1. film of trigonal Pr₂O₂S(0001) on tetragonal TlInTe₂(110): ML-r2SCAN+rVV10 with HSE06 band edges (remark: 4f levels left out) valence band discontinuity ΔEv (positive if higher in Pr₂O₂S) -1.4 eV
2. Cr₃In₃Te₉IrAu₂ [Cmcm]: ML-DFT-PBEsol ΔEf -0.1 eV per atom
3. cobalt triphosphide skutterudite, point defect O_P: ML-DFT-HSE06 (remark: further charges may be stable) trap level Et − Ev (−/0) 0.0 eV
4. hexagonal AuSn(101̄0)/hexagonal Hf(0001) interface: ML-r2SCAN+rVV10 (remark: this method failed a lab check) work of separation per unit area 2.9 J/m^2
5. amorphous Fe88Ga12 oxide: ML-r2SCAN+rVV10 (remark: a learned potential made the glass) mass density 5.2 g/cm3
6. Hf-Nb-O-N glass (cation ratio Hf:Nb = 54:46, N/(N+O) = 0.2): ML-r2SCAN+rVV10 (remark: a learned potential made the glass) mass density 7.4 g/cm3
7. CaMnBr4 [C2/m]: ML-r2SCAN+U+rVV10 electron effective mass 1.4 m_0
8. Si-Al-Y-O-N glass (cation ratio Si:Al:Y = 69:22:9, N/(N+O) = 0.22): ML-DFT-r2SCAN (remark: a learned potential made the glass) estimated gap with tail states 3.8 eV